Values estimated by a neural network for real and hypothetical materials (not first-principles results).

[ML-r2SCAN with HSE06 band edges] C4H3N5 (space group P21/c, no. 14), hydrogen-on-nitrogen antisite, under the most favorable growth conditions for the defect (remark: further charges may be stable): defect formation energy with EF halfway between the VBM and CBM = 0.38 eV
[ML-r2SCAN+rVV10 with HSE06 band edges] monolayer Bi2Te3 on Zr(0001) (remark: this method failed a lab check): n-type Schottky barrier height = -0.64 eV
[ML-r2SCAN with HSE06 band edges] TaAl3 on Ge(111) (remark: this method failed a lab check): n-type Schottky barrier height = 0.60 eV
[ML-DFT-r2SCAN] MnMg12Hf2 (space group P21/c, no. 14): rigidity modulus = 26.1 GPa
[ML-DFT-r2SCAN] OsNi6Zr2(130) surface (space group C2/m, no. 12): electron work function = 4.27 eV
[ML-r2SCAN+rVV10] Pm-3m ThTe(100) on P-31m SrSb2O6(10-11) (remark: this method failed a lab check): work of interfacial separation = 4.68 J/m2
[ML-DFT-r2SCAN] Mn2Mo3B6 (space group Pmmn, no. 59): K0 = 275 GPa
[ML-HSE06+SOC] Cd0.1875Zn0.8125Se/GaAs heterostructure, coherently strained to (001)-oriented In0.125Ga0.875As (remark: this method failed a lab check): valence band step from GaAs to Zn0.8125Cd0.1875Se = -0.88 eV